Machine-learning estimates, not calculations

{"formula": "crystalline InGaZnO4, with Ga and Zn ordered in rows", "case": "Hf occupying one Ga site adjacent to a single Sr atom replacing Zn", "xc": "surrogate HSE06", "binding energy evaluated at the conduction band's bottom [eV]": 0.14}
{"formula": "β-Ga2O3", "case": "Li_Ga-V_Ga pair, q = -5", "xc": "surrogate r2SCAN", "rate-limiting migration barrier [eV]": 1.66}
{"formula": "4H-SiC", "case": "nearest-neighbour configuration of a single Br atom replacing C and the O-on-Si substitution", "xc": "ML-estimated HSE06", "binding energy (attraction positive) for Br_C(+2) + O_Si(0) → Br_C–O_Si(+2) [eV]": 3.16}
{"formula": "α-quartz SiO2", "case": "Pd_int in charge state +2", "xc": "estimated r2SCAN", "migration barrier [eV]": 0.52}
{"formula": "zinc-blende GaAs", "sg": "F-43m", "case": "As_Ga substitution next to Mn at a Ga site", "xc": "ML-estimated HSE06", "remark": "shallow levels aren't counted", "thermodynamic charge transition level (+1/0) from the valence band [eV]": 0.69}
{"formula": "polar orthorhombic HfO2", "case": "first-neighbour pair formed by the Si_O substitutional defect and Mo at a site normally held by Hf", "xc": "ML-HSE06", "remark": "shallow levels aren't counted", "(0/-1) level measured from the valence band maximum [eV]": 3.68}
{"formula": "theta-Al2O3", "case": "Cu interstitial and one N atom in place of a host O atom on neighbouring sites", "xc": "estimated HSE06", "fixed-charge binding energy for N_O(-1) + Cu_i(+1) → N_O–Cu_i(0) [eV]": 1.23}
{"formula": "Hf0.5Zr0.5O2 in hafnia's polar orthorhombic form, with Hf and Zr in alternate (001) planes", "case": "K on Zr's site next to a vacancy of Hf", "xc": "surrogate HSE06", "remark": "shallow levels aren't counted", "E(-2/-3) − E_VBM [eV]": 2.01}
{"formula": "C", "sg": "Fd-3m", "case": "V_C-Fe_i complex", "xc": "ML-predicted HSE06", "neutral complex dissociation energy [eV]": 8.03}
{"formula": "GaSb", "sg": "F-43m", "case": "interstitial sulfur diffusion, zinc-blende, charge 0", "xc": "ML-estimated r2SCAN", "migration enthalpy [eV]": 0.83}
{"formula": "wurtzite ZnO", "sg": "P63mc", "case": "Sb-on-Zn substitution as a nearest neighbour of Se on the O sublattice", "xc": "ML-estimated HSE06", "reaction energy gain for Sb_Zn(+1) + Se_O(0) → Sb_Zn–Se_O(+1) [eV]": 0.17}
{"formula": "TiO2", "case": "Be_Ti with a neighbouring V_Ti with charge -6, rutile", "xc": "surrogate r2SCAN", "migration barrier [eV]": 1.48}
{"formula": "SnO", "sg": "P4/nmm", "case": "Si interstitial, q = +2, tetragonal", "xc": "surrogate r2SCAN", "energy barrier for diffusion (excluding formation) [eV]": 1.04}
{"formula": "quartz-type GeO2", "case": "Hf on Ge's site next to Mg on Ge's site", "xc": "ML-HSE06", "binding energy with the Fermi level at mid-gap [eV]": 0.67}
{"formula": "rhombohedral LaAlO3", "case": "Sr on the La sublattice directly beside substitutional In on the La site", "xc": "ML-estimated HSE06", "energy released by the reaction In_La(0) + Sr_La(0) → In_La–Sr_La(0) [eV]": 0.21}
{"formula": "garnet Y3Al5O12", "case": "Te on interstitial sites [+2]", "xc": "ML-estimated r2SCAN", "kinetic barrier to long-range diffusion [eV]": 0.9}
{"formula": "hafnon (HfSiO4)", "case": "Cu substituting for Hf with the Ta-on-Si substitution as its nearest neighbour", "xc": "ML-predicted HSE06", "remark": "shallow levels aren't counted", "ε(-1/-2) referenced to the valence band edge [eV]": 2.96}
{"formula": "wurtzite AlN", "case": "Mn on the Al sublattice and a single Cl atom replacing N on neighbouring sites", "xc": "surrogate HSE06", "remark": "shallow levels aren't counted", "thermodynamic charge transition level (+3/+2) from the valence band [eV]": 0.03}
{"formula": "wurtzite BeO", "sg": "P63mc", "case": "extra, interstitial Cu atom beside Ge replacing a Be atom", "xc": "estimated HSE06", "defect-pair binding energy for Ge_Be(-1) + Cu_i(-1) → Ge_Be–Cu_i(-2) [eV]": 2.07}
{"formula": "wurtzite GaN", "case": "Nb_int carrying total charge +4", "xc": "surrogate r2SCAN", "long-range migration barrier [eV]": 1.77}
{"formula": "ZB InP", "case": "Li on the In sublattice immediately neighbouring an extra Ni atom between lattice sites", "xc": "estimated HSE06", "remark": "shallow levels aren't counted", "position of the 0/-1 level above the VBM [eV]": 0.96}
{"formula": "bulk hexagonal BN", "case": "Si_B-Zr_B complex", "xc": "ML-HSE06", "remark": "shallow levels aren't counted", "energy of the -1/-2 transition below the conduction band bottom [eV]": 0.4}
{"formula": "zinc-blende AlAs", "sg": "F-43m", "case": "arsenic vacancy beside arsenic at an aluminum site", "xc": "ML-predicted HSE06", "binding energy for all-neutral constituents [eV]": 1.87}
{"formula": "rutile SnO2", "case": "Se at a site normally held by O in the first coordination shell of Sb occupying one Sn site", "xc": "ML-predicted HSE06", "remark": "shallow levels aren't counted", "CBM-referenced depth of ε(+5/+3) [eV]": 2.59}
{"formula": "diamond cubic Si", "case": "complex of one Na atom in an interstitial position and an interstitial Fe atom at nearest-neighbour separation", "xc": "estimated HSE06", "stabilization energy of the pair in Fe_i(+1) + Na_i(+1) → Fe_i–Na_i(+2) [eV]": -0.25}
{"formula": "β-Si3N4", "case": "nearest-neighbor pair of a N interstitial and an In atom occupying a Si site", "xc": "estimated HSE06", "remark": "shallow levels aren't counted", "0/-1 ionization level above the VBM [eV]": 2.49}
{"formula": "sinoite (Si2N2O)", "case": "complex of C substituting for Si and a Zn atom occupying a Si site", "xc": "ML-estimated HSE06", "binding energy at E_F = the conduction band's bottom [eV]": -1.3}
{"formula": "CaF2", "sg": "Fm-3m", "case": "Zr_Ca bound to a nearest-neighbour Ca vacancy, q = 0, fluorite-type", "xc": "ML-r2SCAN", "hopping barrier for long-range diffusion [eV]": 2.85}
{"formula": "monoclinic ZrO2", "case": "nearest-neighbor pair of an Y atom occupying a Zr site and a Cu_Zr substitution", "xc": "ML-estimated HSE06", "remark": "shallow levels aren't counted", "+1/0 ionization level above the VBM [eV]": 0.46}
{"formula": "rock-salt MgO", "case": "C_O-Na_i pair", "xc": "ML-HSE06", "remark": "shallow levels aren't counted", "transition level above valence band (+1/0) [eV]": 2.91}
{"formula": "hexagonal La2O3", "case": "nearest-neighbor pair of carbon at an oxygen site and substitutional beryllium on the lanthanum sublattice", "xc": "ML-estimated HSE06", "fixed-charge binding energy (q = -1) [eV]": 1.28}
{"formula": "Cu2O", "sg": "Pn-3m", "case": "As on Cu's site next to F on O's site", "xc": "ML-HSE06", "complex binding energy, As_Cu(+1) + F_O(0) → As_Cu–F_O(+1) [eV]": 1.6}